ML-r²SCAN+rVV10 predicts that AgMg(110) on B2O3(01−11) (trigonal boria structure) (remark: this method failed a lab check) has an interface separation energy of 0.34 J/m².